Provenance: each value below was estimated by a machine-learned model emulating the named method, and none was calculated or measured. Some random noise has been added.

The surrogate DFT-HSE06 functional places the binding energy of the complex for neutral defects (energy released on pairing) for H on O's site next to Sb on O's site in cubic Sc2O3 (Ia-3) at about 1.1 eV.
The binding energy (positive if they attract) (between neutral defects) obtained with surrogate DFT-HSE06 for a nearest-neighbor Se_O–v_Ti pair in rutile titanium(IV) oxide is 5.7 eV.
The surrogate DFT-r2SCAN prediction for the interfacial work of separation (both surfaces relaxed, impurity retained by the one that binds it more strongly) of the interface between Ir(001) and β-gallia-type Ga2O3(100) containing an amount of titanium equivalent to 2/3 ML (remark: not checked against measurements) is about 2.3 J/m².
Within the surrogate DFT-HSE06 approximation, the binding energy of the complex (positive = bound) for neutral pair from neutral constituents for the complex formed by fluorine at the silicon position and a sulfur interstitial defect in zincblende Si<sub>0.5</sub>Ge<sub>0.5</sub> (F-43m, #216, an ordered alloy) takes the value about 3.3 eV.
Surrogate DFT-r2SCAN | Ag(111)/LaGaO3(010) with fluorine at 4.4 atoms per nm² between film and substrate (remark: not checked against measurements) | relaxed work of separation | about 1.5 J/m²
[surrogate DFT-r2SCAN] The work of separation after relaxation for Nb(110)/Mo2C(111) with 0.85 ML of fluorine between film and substrate (remark: not checked against measurements) is 0.6 J/m².
The short answer is that the surrogate DFT-r2SCAN energy of segregation (dopant at the optimal interface site minus dopant in the semiconductor) for alpha-FeSi2 on Ge(100) with arsenic on the Ge sublattice at the interface (remark: an idealized interface) is about -1.51 eV.
The surrogate DFT-r2SCAN prediction for the interfacial segregation energy of substitutional carbon on the Ge site at the Ti/Ge(110) interface (remark: an idealized interface) is about -1.5 eV.
When a single zinc interstitial at the boundary between Si(100) and a film of ZrAg (remark: an idealized interface) is treated with surrogate DFT-r2SCAN, the segregation energy (final minus initial energy as the dopant leaves the semiconductor interior for the best interface site) is -3.0 eV.
Our surrogate DFT-HSE06 estimate of the binding energy (positive if they attract) (between neutral defects) for As_Si-Sr_Si in zinc-blende Si0.5Ge0.5 (ordered alloy structure) is 0.9 eV.
Surrogate DFT-HSE06 | interstitial Sc neighboring a substitutional F impurity at the O site in disilicon dinitride oxide (Cmc2₁, #36) | binding energy (positive means attraction) for neutral pair from neutral constituents | 0.12 eV
The predicted interface segregation energy (referenced to the dopant inside the semiconductor, negative if the best interface site attracts it) for substitutional indium on the Si site at the buried interface of YGe-covered Si(111) (remark: an idealized interface), using surrogate DFT-r2SCAN, is about -1.3 eV.
The relaxed work of separation that surrogate DFT-r2SCAN assigns to the Os(0001)/corundum-type Al2O3(0001) interface with 3.8e14 atoms/cm² of silicon (remark: not checked against measurements) is 1.4 J/m².
In surrogate DFT-HSE06, the binding energy Eb (neutral defects, > 0 is attractive) associated with a complex of interstitial Au and substitutional vanadium in α-Ge is 1.87 eV.
For the vanadium interstitial at the buried interface of Os-covered Ge(110) (remark: an idealized interface), surrogate DFT-r2SCAN gives the segregation energy per dopant atom as about -3.37 eV.
